Machine-learning estimates for known or invented materials

Formula & Space group & Theory & Remark & Predicted band gap [eV] \\
\hline
NiCo$_{2}$Sr$_{2}$F$_{10}$ & P2$_{1}$/c, No. 14 & ML-HSE06 & - & 5.00 \\
C$_{8}$H$_{7}$N$_{5}$O$_{2}$ & P2$_{1}$, No. 4 & ML-HSE06 & - & 3.68 \\
C$_{7}$H$_{10}$S$_{2}$ & Amm2, No. 38 & ML-GW (G₀W₀@r²SCAN) & - & 5.05 \\
Sc$_{7}$Sr$_{8}$SbO$_{24}$ & P-1, No. 2 & ML-HSE06 & - & 4.25 \\
Al$_{4}$Sc$_{2}$Te$_{3}$S$_{6}$ & Cmc2$_{1}$, No. 36 & ML-HSE06+D3 & - & 2.30 \\
GdSn$_{3}$O & Pm-3m, No. 221 & ML-HSE06 & - & 0.00 \\
LaAg3Se3 & R-3 & ML-HSE06 & - & 1.80 \\
Bi6Te8S & C2/m & ML-HSE06 & - & 0.69 \\
Ba3ThS7 & Imm2 & ML-HSE06 & - & 2.70 \\
Ti$_{2}$CuTe$_{4}$ & Fd-3m, No. 227 & ML-HSE06 & - & 0.00 \\
SbLaO$_{3}$ & C222, No. 21 & ML-DD-RSH-CAM with spin-orbit coupling & - & 4.27 \\
Sn$_{7}$Sr$_{8}$TeO$_{24}$ & P-1, No. 2 & ML-HSEsol & - & 1.94 \\
Cs3VCoAsSe6 & P21/c & ML-DD-r²SCANH with spin-orbit coupling & - & 2.30 \\
Sn$_{4}$Sc$_{3}$ & C2/m, No. 12 & ML-HSE06 & - & 0.00 \\
Al$_{2}$BiNdO$_{6}$ & R3, No. 146 & ML-HSE06 & 4f levels left out & 4.60 \\
CrWMgCuO$_{8}$ & P-1, No. 2 & ML-HSE06 & - & 3.24 \\
BiP$_{2}$O$_{2}$N$_{3}$ & P2$_{1}$/c, No. 14 & ML-HSE06 & - & 3.85 \\
LaSeCl & P-3, No. 147 & ML-HSE06 & - & 3.31 \\
ordered Ga$_{0.5}$Al$_{0.5}$Se$_{0.5}$S$_{0.5}$ & R3m, No. 160 & ML-HSE06 & - & 2.11 \\
Li$_{2}$GeIrO$_{6}$ & R3, No. 146 & ML-HSE06 & - & 1.64 \\
Cs4Ba3Mg3Sn10Se24 & P1 & ML-HSE06 & - & 1.93 \\
Ni$_{4}$Ti$_{4}$Ge$_{7}$ & P-31m, No. 162 & ML-HSE06 & - & 0.00 \\
Mn$_{7}$Mg$_{5}$B$_{6}$O$_{21}$ & P-3m1, No. 164 & ML-HSE06 & - & 4.29 \\
Rb4Th2Bi2Te3 & R-3m & ML-G0W0 with spin-orbit coupling & - & 1.16 \\
CH$_{6}$FeN$_{10}$ & P2$_{1}$/c, No. 14 & ML-HSE06 & - & 3.53 \\
ScCsP$_{2}$O$_{7}$ & P2$_{1}$/c, No. 14 & ML-HSE06 & - & 6.95 \\
Zr$_{2}$Cs$_{2}$MnSe$_{6}$ & C2/m, No. 12 & ML-HSE06 & - & 1.74 \\
As$_{20}$H$_{14}$Au$_{4}$Br$_{3}$Cl$_{3}$ & P-1, No. 2 & ML-HSE06 & - & 2.22 \\
HgSiSb$_{2}$ & I-42d, No. 122 & ML-evGW0 & - & 0.22 \\
Cd$_{2}$K$_{2}$Se$_{2}$S & C2/m, No. 12 & ML-HSE06 & - & 2.40 \\
IrTlCs$_{7}$Cl$_{12}$ & P-1, No. 2 & ML-HSE06 & - & 1.61 \\
Ta$_{2}$ThCaO$_{8}$ & C2, No. 5 & ML-DD-r²SCANH with spin-orbit coupling & - & 6.54 \\